ML-r2SCAN meta-GGA gives monoclinic Sr4GeP4 in P2/c a static relative permittivity of 16.0. ML-r2SCAN meta-GGA gives triclinic Mo4YbLaNa4O17 in P-1 a high-frequency dielectric constant ε∞ (r2SCAN) of 3.38. ML-r²SCAN+U predicts that MgNi4O8 in P-1 has a bulk modulus K of 115 GPa. ML-r2SCAN meta-GGA predicts that monoclinic Sb4ZnO9 in P2/c has an average electron effective mass of 0.97 mₑ.